# Learned estimates of DFT results for materials that may not exist

Sr3LaP8 (R-3m, No. 166) | ML-r2SCAN | formation enthalpy: -0.96 eV/atom
Nb3YC (Cmcm, No. 63) | ML-r2SCAN | electron-phonon resistivity at 300 K: 64 micro-ohm cm
CoAl(110) on top of wolframite-structured InTaO4(−111) | ML-r2SCAN+rVV10 with HSE06 band edges | n-type Schottky barrier height: 1.78 eV
Ti4Au2CN (P-3m1, No. 164), (10-13) surface plane | ML-r2SCAN | E_surf: 1.84 J/m²
Ca4SiN4 (P21/m, No. 11) | ML-r2SCAN | compression modulus: 94 GPa
Fm-3m CaO(100) on C2/c LiTa3O8(110) | ML-r2SCAN+rVV10 (remark: this method failed a lab check) | work per unit area to separate the interface into two free surfaces: 0.87 J/m²
Sr5SnS6 (C2/m, No. 12), substitutional F on the S site | ML-DD-RSH-CAM (remark: further charges may be stable) | transition level ε(+1/0) measured from the VBM: 3.06 eV
F-43m ScPtSb(110) on Pm-3m BaSnO3(100) | ML-r2SCAN+rVV10 with HSE06 band edges | valence band offset E_v(ScPtSb) − E_v(BaSnO3): 3.37 eV
Mn13Ge3 (Pm-3m, No. 221), Mn vacancy hopping, path: the easiest | ML-r2SCAN on a learned potential's paths | migration energy barrier: 0.63 eV
Mg2MnAc2V3O2(PO4)4(OH)F (Pm, No. 6) | ML-r2SCAN+U | predicted E_gap: 2.12 eV
Ba3SnP4 (Pnma, No. 62) | ML-r2SCAN+rVV10 | hole effective mass m_p*: 0.73 m0
NaGdTiO4 (Pnma, No. 62) | ML-r2SCAN | ε_inf: 3.65